# A fitted model's guesses

We ran ML-r2SCAN+rVV10 on a gold(110) contact to 1L bismuth telluride and found that its unrelaxed work of separation is 0.90 J/m².
When monolayer ZrSe3 on As(01-12) is calculated with ML-r2SCAN+rVV10, the unrelaxed work of separation is 0.42 J/m².
When a tantalum carbide (100) contact to 1L indium monoselenide is calculated with ML-r2SCAN+rVV10, the unrelaxed work of separation is 0.57 J/m².
When a cadmium(10-10) contact to 1L germanium selenide is calculated with ML-r2SCAN+rVV10, the unrelaxed work of separation is 0.55 J/m².
We ran ML-r2SCAN+rVV10 on an aluminum(100) contact to 1L tin selenide and found that its unrelaxed work of separation is 0.59 J/m².
When a ruthenium(11-20) contact to 1L gallium(II) sulfide is calculated with ML-r2SCAN+rVV10, the unrelaxed work of separation is 1.66 J/m².
When a PtTe contact to 1L tin diselenide is calculated with ML-r2SCAN+rVV10, the unrelaxed work of separation is 0.31 J/m².
When monolayer BiOBr on 1T-TaSe2 is calculated with ML-r2SCAN+rVV10, the unrelaxed work of separation is 0.23 J/m².
When a zinc(10-10) contact to 1L WSSe (Se side down) is calculated with ML-r2SCAN+rVV10, the unrelaxed work of separation is 0.40 J/m².
We ran ML-r2SCAN+rVV10 on a tantalum carbide (100) contact to 1L molybdenum ditelluride and found that its unrelaxed work of separation is 0.81 J/m².
We ran ML-r2SCAN+rVV10 on a ruthenium(0001) contact to 1L tungsten diselenide and found that its unrelaxed work of separation is 1.30 J/m².
When a graphite contact to 1L bismuth selenide is calculated with ML-r2SCAN+rVV10, the unrelaxed work of separation is 0.27 J/m².
When a CuZn(110) contact to 1L platinum ditelluride is calculated with ML-r2SCAN+rVV10, the unrelaxed work of separation is 0.96 J/m².
When a Ti3C2Cl2 contact to 1L WSSe (Se side down) is calculated with ML-r2SCAN+rVV10, the unrelaxed work of separation is 0.29 J/m².
When a cobalt(10-10) contact to 1L tin monoxide is calculated with ML-r2SCAN+rVV10, the unrelaxed work of separation is 1.62 J/m².
We ran ML-r2SCAN+rVV10 on monolayer MoSi2N4 on Fe(100) and found that its unrelaxed work of separation is 0.50 J/m².